Zr3NbSe3BrCl8 (Pc) by ML-r2SCAN+rVV10 => shear modulus 11 GPa
Ga–S glass (25 at.% Ga and 75 at.% S) by ML-r2SCAN+D3 (remark: a learned potential made the glass) => formation energy -0.3 eV/atom
tetragonal NbP(001)/trigonal Si3N4(10-10) stack by ML-r2SCAN+rVV10 with HSE06 band edges (remark: this method failed a lab check) => electron barrier 3.9 eV
(11-23) Rb2K2HgSb2 surface (R-3m, rhombohedral) by ML-r2SCAN+rVV10 => ionization potential 2.7 eV